In place of calculations or measurements, all entries below give a machine-learned model's estimate of what the named method would yield. Some random noise has been added.

Entry for a defect pair of an Au-for-Si substitution and a Li-for-Si substitution (Au(Si)–Li(Si)) in zinc-blende Si₀.₅Ge₀.₅ (#216, long-range-ordered alloy): estimated hybrid DFT (HSE06) binding energy E_b for neutral pair from neutral constituents (> 0 is attractive) = 0.4 eV.
For the work of separation for rhenium(0001) bonded to TaN-terminated ε-TaN-type tantalum nitride (11-21) with 12.4 atoms/nm² of C in between (remark: not checked against measurements), the estimated DFT (r2SCAN) value is 3.2 J m-2.
With exchange and correlation described by estimated r²SCAN+rVV10, the work of separation (relaxed separated slabs minus the joined interface, per unit area, with the impurity on its preferred side) for aluminum(111) on N-terminated Ti3AlN(001) with an amount of C equivalent to 0.62 ML trapped beneath the film (remark: this method has passed no lab check, and failed one on pairs that react) is 1.6 J m-2.
The value we adopt for the estimated hybrid DFT (HSE06) E_bind (neutral pair from neutral constituents, > 0 is attractive) of Ag on Ge's site next to interstitial O in diamond-cubic Ge (Fd-3m) is 0.2 eV.
[estimated DFT (r2SCAN)] The interface segregation energy for the B_Si substitutional defect where palladium monogermanide meets silicon(111) (remark: an idealized interface) is -0.3 eV.
The short answer is that the estimated r²SCAN+rVV10 impurity-modified work of separation for rhodium(111) on magnesium fluoride (101) with 4.9 P atoms per square nanometre trapped beneath the film (remark: this method failed a lab check: a work of adhesion's change between two substrates) is 0.49 J m-2.
For a single Al interstitial at the interface that germanium(001) forms with Gd3Si5 (remark: an idealized interface), the segregation energy (final minus initial energy as the dopant leaves the semiconductor interior for the best interface site) at the estimated DFT (r2SCAN) level of theory is about -3.3 eV.
For Be on W's site next to Zr on W's site in 2H-WS2 (P63/mmc), the pair binding energy (positive = bound) for neutral pair from neutral constituents at the estimated hybrid DFT (HSE06) level of theory is 0.74 eV.
